Estimated by a model fitted to DFT

| Compound | Space group | Case | Theory | Result |
|---|---|---|---|---|
| m-ZrO2 | - | zirconium–sodium defect pair (Zr(i)–Na(Zr)) | surrogate HSE06 | pairing energy (Na(Zr)^3- + Zr(i)^3+ ⇌ (Na(Zr)–Zr(i))^0, energy cost of separating the pair) 2.84 eV |
| monoclinic HfO2 | - | beryllium–beryllium defect pair (Be(i)–Be(Hf)) | ML-HSE06 | pairing energy (neutral defects, energy cost of separating the pair) 8.45 eV |
| cubic GaAs | - | oxygen–lithium defect pair (O(i)–Li(i)) | surrogate HSE06 | pairing energy (neutral defects, energy cost of separating the pair) 0.26 eV |
| diamond cubic Si | Fd-3m | sodium–oxygen defect pair (Na(i)–O(Si)) | ML-HSE06 | pairing energy (Fermi level in the middle of the gap, energy cost of separating the pair) 0.88 eV |
| 2H-MoS2 | P63/mmc | Al on Mo's site next to Sn on Mo's site | estimated HSE06 | pairing energy (Al(Mo)^- + Sn(Mo)^0 ⇌ (Al(Mo)–Sn(Mo))^-, energy cost of separating the pair) 0.2 eV |
| alpha-quartz SiO2 | P3_221 | phosphorus–arsenic defect pair (P(O)–As(O)) | estimated HSE06 | pairing energy (neutral defects, energy cost of separating the pair) 2.74 eV |
| rhombohedral AlLaO3 | - | titanium–fluorine defect pair (Ti(Al)–F(O)) | estimated HSE06 | pairing energy (Fermi level at the valence band maximum, energy cost of separating the pair) -0.14 eV |
| B4 ZnO | - | potassium–magnesium defect pair (K(i)–Mg(Zn)) | surrogate HSE06 | pairing energy (Mg(Zn)^0 + K(i)^+ ⇌ (Mg(Zn)–K(i))^+, energy cost of separating the pair) 0.05 eV |
| w-AlN | - | oxygen–oxygen defect pair (O(N)–O(N)) | surrogate HSE06 | pairing energy (neutral defects, energy cost of separating the pair) 1.51 eV |
| 2H-WSe2 | P63/mmc | P on Se's site next to Zn on W's site | ML-HSE06 | pairing energy (neutral defects, energy cost of separating the pair) 0.62 eV |
| zinc-blende Si0.5Ge0.5 | F-43m | oxygen–arsenic defect pair (O(Ge)–As(Si)), alloy with ordered site occupancy | estimated HSE06 | pairing energy (As(Si)^+ + O(Ge)^- ⇌ (As(Si)–O(Ge))^0, energy cost of separating the pair) 1.4 eV |
| beta-Si3N4 | - | vacancy–arsenic defect pair (V(N)–As(N)) | surrogate HSE06 | pairing energy (As(N)^2+ + V(N)^+ ⇌ (As(N)–V(N))^3+, energy cost of separating the pair) 0.56 eV |
| cubic diamond (C) | - | hydrogen–gallium defect pair (H(i)–Ga(C)) | ML-predicted HSE06 | pairing energy (Ga(C)^- + H(i)^0 ⇌ (Ga(C)–H(i))^-, energy cost of separating the pair) -0.26 eV |
| β-Ga2O3 | - | fluorine–iron defect pair (F(i)–Fe(Ga)) | ML-estimated HSE06 | pairing energy (Fe(Ga)^- + F(i)^- ⇌ (Fe(Ga)–F(i))^2-, energy cost of separating the pair) -0.13 eV |
| cubic In2O3 | - | tin–niobium defect pair (Sn(In)–Nb(In)) | estimated HSE06 | pairing energy (Nb(In)^2+ + Sn(In)^+ ⇌ (Nb(In)–Sn(In))^3+, energy cost of separating the pair) -0.63 eV |
| α-SnO | P4/nmm | sodium–hafnium defect pair (Na(Sn)–Hf(Sn)) | ML-HSE06 | pairing energy (Hf(Sn)^0 + Na(Sn)^- ⇌ (Hf(Sn)–Na(Sn))^-, energy cost of separating the pair) 0.02 eV |
| ZnGaInO4 | P2/m | phosphorus–bromine defect pair (P(O)–Br(O)), alloy with ordered site occupancy | ML-predicted HSE06 | pairing energy (Br(O)^+ + P(O)^- ⇌ (Br(O)–P(O))^0, energy cost of separating the pair) 0.66 eV |
| zinc-blende ZnS | F-43m | C on S's site next to F on S's site | ML-predicted HSE06 | pairing energy (C(S)^2- + F(S)^+ ⇌ (C(S)–F(S))^-, energy cost of separating the pair) 1.23 eV |
| 4H-SiC | P6_3mc | chromium in an interstitial position paired with a vanadium-for-silicon substitution | ML-predicted HSE06 | pairing energy (Fermi level at the valence band maximum, energy cost of separating the pair) -0.17 eV |
| zinc-blende InP | F-43m | fluorine–beryllium defect pair (F(P)–Be(In)) | ML-predicted HSE06 | pairing energy (Be(In)^- + F(P)^2+ ⇌ (Be(In)–F(P))^+, energy cost of separating the pair) 1.13 eV |
| alpha-Al2O3 | - | rhenium–iron defect pair (Re(Al)–Fe(Al)) | surrogate HSE06 | pairing energy (Fe(Al)^2- + Re(Al)^2- ⇌ (Fe(Al)–Re(Al))^4-, energy cost of separating the pair) -0.22 eV |
| ZrSiO4 | I4_1/amd | fluorine–fluorine defect pair (F(O)–F(O)) | estimated HSE06 | pairing energy (F(O)^- + F(O)^+ ⇌ (F(O)–F(O))^0, energy cost of separating the pair) 1.16 eV |
| zinc-blende CdTe | - | hydrogen–germanium defect pair (H(i)–Ge(Cd)) | ML-HSE06 | pairing energy (Fermi level at the valence band maximum, energy cost of separating the pair) -0.44 eV |
| zircon-type HfSiO4 | - | zirconium–chlorine defect pair (Zr(Si)–Cl(O)) | ML-estimated HSE06 | pairing energy (Fermi level at the conduction band minimum, energy cost of separating the pair) 0.59 eV |
| BN | F-43m | titanium–calcium defect pair (Ti(B)–Ca(B)) | ML-HSE06 | pairing energy (Ca(B)^0 + Ti(B)^+ ⇌ (Ca(B)–Ti(B))^+, energy cost of separating the pair) 0.76 eV |
| rutile SnO2 | - | substitutional rhenium impurity at the tin site neighboring an interstitial hydrogen atom | estimated HSE06 | pairing energy (Re(Sn)^+ + H(i)^+ + e⁻ ⇌ (Re(Sn)–H(i))^+, energy cost of separating the pair) -0.21 eV |
| ordered Hf0.5Zr0.5O2 | Pc | cadmium–barium defect pair (Cd(Hf)–Ba(Hf)), alloy with ordered site occupancy | estimated HSE06 | pairing energy (Ba(Hf)^0 + Cd(Hf)^2- ⇌ (Ba(Hf)–Cd(Hf))^2-, energy cost of separating the pair) 0.93 eV |
| wurtzite GaN | P63mc | Zr on Ga's site next to interstitial Be | estimated HSE06 | pairing energy (Fermi level in the middle of the gap, energy cost of separating the pair) -0.85 eV |
| 2H-WS2 | - | hydrogen–zinc defect pair (H(i)–Zn(W)) | ML-HSE06 | pairing energy (Zn(W)^2- + H(i)^+ ⇌ (Zn(W)–H(i))^-, energy cost of separating the pair) 1.66 eV |
| wurtzite BeO | P63mc | Li on Be's site next to Sb on Be's site | surrogate HSE06 | pairing energy (Li(Be)^- + Sb(Be)^+ ⇌ (Li(Be)–Sb(Be))^0, energy cost of separating the pair) 0.77 eV |
| A-La2O3 | - | nitrogen–silver defect pair (N(i)–Ag(La)) | estimated HSE06 | pairing energy (Ag(La)^- + N(i)^2+ ⇌ (Ag(La)–N(i))^+, energy cost of separating the pair) 1.93 eV |
| rock-salt MgO | - | beryllium–lithium defect pair (Be(i)–Li(Mg)) | ML-estimated HSE06 | pairing energy (neutral defects, energy cost of separating the pair) 5.74 eV |